These calculated values have been blurred a little, so none is exact

| Crystal | Symmetry | Case | Functional | Remark | Result |
|---|---|---|---|---|---|
| wurtzite GaN | P63mc | Ge on Ga's site next to Sc on Ga's site | approximate HSE06 | - | pairing energy (positive means attraction) for EF at midgap 0.29 eV |
| ZrHfO₄ | Pc, No. 7 | silicon-hydrogen pair (Si_{Hf}–Hᵢ), an ordered alloy | approximate HSE06 | - | pairing energy (positive means attraction) for Fermi level at the host's own trapped hole's level -0.39 eV |
| diamond (C) | - | arsenic-sulfur pair (As_{C}–S_{C}) | approximate HSE06 | As_C–S_C(+3) may not be converged | transition level ε(+3/+2) measured from the VBM 0.79 eV |
| monoclinic HfO₂ | - | magnesium-zirconium pair (Mg_{Hf}–Zr_{Hf}) | approximate HSE06 | - | pairing energy (positive means attraction) for EF at the CBM -0.02 eV |
| AlN | - | scandium-zirconium pair (Sc_{Al}–Zr_{Al}) | approximate HSE06 | - | transition level ε(+1/0) measured down from the CBM 1.69 eV |
| alpha-quartz SiO₂ | - | carbon-tin pair (C_{Si}–Sn_{Si}) | approximate HSE06 | the host may rearrange around C_Si–Sn_Si(-1); the host may rearrange around C_Si–Sn_Si(-2) | transition level ε(-1/-2) measured from the VBM 5.54 eV |
| 4H-SiC | P6₃mc, No. 186 | arsenic atom occupying a silicon lattice site neighboring a vanadium atom occupying a silicon lattice site | approximate HSE06 | - | transition level ε(+2/+1) measured from the VBM 0.26 eV |
| corundum (Al₂O₃) | - | magnesium-zirconium pair (Mg_{Al}–Zr_{Al}) | approximate HSE06 | - | transition level ε(0/-1) measured down from the CBM 1.25 eV |
| monoclinic ZrO2 | P21/c | N on O's site next to Nb on Zr's site | approximate HSE06 | - | transition level ε(+3/0) measured from the VBM 1.14 eV |
| β-Ga₂O₃ | - | sulfur-hydrogen pair (S_{O}–Hᵢ) | approximate HSE06 | S_O–H_i(+5) may not be converged; the host may rearrange around S_O–H_i(+5); S_O(+4) may not be converged; the host may rearrange around S_O(+4) | pairing energy (positive means attraction) for S_{O}[+4] + Hᵢ[+1] → (S_{O}–Hᵢ)[+5] -0.92 eV |
| cubic Y₂O₃ | - | fluorine-silicon pair (F_{O}–Si_{Y}) | approximate HSE06 | - | pairing energy (positive means attraction) for F_{O}[+1] + Si_{Y}[-1] → (F_{O}–Si_{Y})[0] 1.11 eV |
| ordered crystalline ZnGaInO₄ | P2/m, No. 10 | migration of the germanium interstitial, q=+2 | approximate HSE06 | - | migration energy along [0 1 0] 1.54 eV |
| Si | - | nitrogen-antimony pair (N_{Si}–Sb_{Si}) | approximate HSE06 | - | pairing energy (positive means attraction) for neutral defects 1.34 eV |